Machine-learning estimates, not calculations

{"compound": "Fm-3m KCl(110) on Pnma SnS(100)", "method": "ML-predicted r2SCAN+rVV10", "work per unit area to separate the interface into two free surfaces [J m⁻²]": 0.26}
{"compound": "NaTaO3(010)–Au(001) interface", "method": "ML-predicted r2SCAN+rVV10", "remark": "this method failed a lab check: a work of adhesion's change between two substrates", "reversible work per unit area to separate the interface into two free surfaces [J m⁻²]": 0.62}
{"compound": "film of cubic RbAu(100) on orthorhombic SrSnO3(010)", "method": "ML-predicted r2SCAN+rVV10", "work per unit area to separate the interface into two free surfaces [J m⁻²]": 1.18}
{"compound": "Pm-3m TbZn(100) on P42/mnm RuO2(101)", "method": "ML-predicted r2SCAN+rVV10", "work per unit area to separate the interface into two free surfaces [J m⁻²]": 5.39}